Estimates, from a fitted model

Product: Gd₂As₅Ni₃
ML-estimated volume per atom V₀: 17.20 Å³
Product: BaHo₂Sn₃S₁₀
ML-estimated volume per atom V₀: 23.3 Å³
Product: Ca3ZnIrO6
ML-estimated volume per atom V₀: 11.72 Å³
Product: Lu₃ReO₈
ML-estimated volume per atom V₀: 12.02 Å³